Approximate values from a learned model for real and hypothetical materials (not calculations):

[ML-r²SCAN+rVV10, quasi-harmonic to first order] LiCuMn₅Te₈ in P3m1, trigonal: average linear CTE at 300 K (r2SCAN) = 13.3 10⁻⁶/K
[ML-r²SCAN, quasi-harmonic to first order] Zr₆Fe₁₆Si₇ in Fm3̄m, cubic: average linear CTE at 300 K (r2SCAN) = 8.2 10⁻⁶/K
[ML-r²SCAN, quasi-harmonic to first order] TiPtZn in Cmcm, orthorhombic: average linear CTE at 300 K (r2SCAN) = 10.5 10⁻⁶/K
[ML-r²SCAN, quasi-harmonic to first order] Mo₄Ir₃Si₅ in Amm2, orthorhombic: average linear CTE at 300 K (r2SCAN) = 6.7 10⁻⁶/K
[ML-r²SCAN, quasi-harmonic to first order] Co2Si in I4/mcm: average linear CTE at 300 K (r2SCAN) = 11.3 10⁻⁶/K
[ML-r²SCAN] Cu₅RuO₄ in P2/m, monoclinic: mean linear CTE at 300 K = 5.3 10⁻⁶/K
[ML-r²SCAN, quasi-harmonic to first order] Fe₃B₁₆W₉ in Immm, orthorhombic: average linear CTE at 300 K (r2SCAN) = 5.8 10⁻⁶/K
[ML-r²SCAN, quasi-harmonic to first order] Y₂Sn₄BPd₁₉ in P2₁/m, monoclinic: average linear CTE at 300 K (r2SCAN) = 12.8 10⁻⁶/K
[ML-r²SCAN] Al5Pd3Rh2 in I-42m: mean linear CTE at 300 K = 10.7 10⁻⁶/K
[ML-r²SCAN, quasi-harmonic to first order] TlHf2N3 in P-3m1: average linear CTE at 300 K (r2SCAN) = 8.3 10⁻⁶/K
[ML-r²SCAN, quasi-harmonic to first order] Ti₅Co₄B₈ in Immm, orthorhombic: average linear CTE at 300 K (r2SCAN) = 6.5 10⁻⁶/K
[ML-r²SCAN] Y5Ge3 in P63/mcm: mean linear CTE at 300 K = 10.4 10⁻⁶/K
[ML-r²SCAN] HfTa₂ in Fd3̄m, cubic: mean linear CTE at 300 K = 5.9 10⁻⁶/K
[ML-r²SCAN] PtSeS in P2₁3, cubic: mean linear CTE at 300 K = 7.2 10⁻⁶/K
[ML-r²SCAN, quasi-harmonic to first order] Y₂Ga₂Sn₃ in C2/m, monoclinic: average linear CTE at 300 K (r2SCAN) = 14.3 10⁻⁶/K
[ML-r²SCAN+rVV10, quasi-harmonic to first order] Rb₃As (rubidium arsenide) in Fm3̄m, cubic: average linear CTE at 300 K (r2SCAN) = 37.6 10⁻⁶/K
[ML-r²SCAN] Sc₂AsSb in P6₃/mmc, hexagonal: mean linear CTE at 300 K = 11.0 10⁻⁶/K
[ML-r²SCAN, quasi-harmonic to first order] Cs₁₀Hf₃PoO₁₃ in R3, rhombohedral: average linear CTE at 300 K (r2SCAN) = 17.3 10⁻⁶/K
[ML-r²SCAN, quasi-harmonic to first order] La₆SnGe₂ in Immm, orthorhombic: average linear CTE at 300 K (r2SCAN) = 11.5 10⁻⁶/K
[ML-r²SCAN+rVV10, quasi-harmonic to first order] Tl₂InTaS₅ in Pc, monoclinic: average linear CTE at 300 K (r2SCAN) = 17.9 10⁻⁶/K
[ML-r²SCAN+rVV10, quasi-harmonic to first order] Hf₂Sn in I4/mcm, tetragonal: average linear CTE at 300 K (r2SCAN) = 8.0 10⁻⁶/K
[ML-r²SCAN+rVV10] Mo₄Ru₂Se₉O₃ in P2₁/c, monoclinic: mean linear CTE at 300 K = 7.2 10⁻⁶/K
[ML-r²SCAN] ZrSb₄ in Pnnm, orthorhombic: mean linear CTE at 300 K = 10.9 10⁻⁶/K
[ML-r²SCAN] Al₄Ga₈Si₃O₁₂ in Cmc2₁, orthorhombic: mean linear CTE at 300 K = 4.7 10⁻⁶/K